Rough figures, taken from calculations and perturbed at random.

Based on approximate r2SCAN, the E$_m$ (3D, upper bound) for Ta$_{i}$ diffusion in wurtzite aluminum nitride (+2 charge state, unpaired electrons: 1) is estimated at about 2.04 eV.
In the case of P on Si's site next to a vacancy of Hf in HfSiO4 (I41/amd) (remark: P_Si–v_Hf can rearrange into a lower defect), the association energy for neutral defects (isolated defects minus complex) from approximate HSE06 is 5.83 eV.
The approximate r2SCAN value of the impurity energy in bulk Si$_{0.75}$Ge$_{0.25}$ relative to bulk silicon for the H interstitial at the interface between Si$_{0.75}$Ge$_{0.25}$ and the Si(110) substrate (1.19 × 10¹⁴ atoms per square centimeter) (remark: the alloy is an ordered stand-in) is about -0.02 eV.
The approximate HSE06 highest saddle-point energy for solute jumps for vacancy-mediated S diffusion on the As sublattice in zincblende gallium arsenide (+2 charge state) (remark: The guest and the vacancy have formal charges of one sign, so they may repel, and be kept together only by the definition) is 1.99 eV.
The entry for the Zr$_3$Lu–HfO$_2$ interface (remark: a learned potential made the glass) records the approximate r2SCAN work per unit area to separate the interface without relaxation as 4.05 J/m2.
The highest saddle-point energy for solute jumps that approximate HSE06 assigns to vacancy-mediated Be diffusion on the Zn sublattice in zincblende zinc sulfide (-2 charge state) is 1.74 eV.
Our approximate r2SCAN estimate of the migration energy for two-dimensional diffusion in the (0 0 1) plane for Ar$_{i}$ diffusion in rhombohedral yttrium oxyfluoride (neutral) is about 0.7 eV.
Approximate r²SCAN+rVV10 with HSE06 band edges | the hexagonal Sr$_3$GaN$_3$(0001)/cubic C(111) heterojunction | valence band discontinuity ΔE$_v$ (positive if higher in Sr$_3$GaN$_3$) | 0.43 eV
Based on approximate HSE06, the association energy for neutral defects (isolated defects minus complex) for a pair made of a C substitutional on O and a F substitutional on O in α-quartz silica (P3$_2$21) (remark: C_O–F_O(0) has rearranged away from the named sites; the host may rearrange around F_O(0)) is estimated at about 4.7 eV.
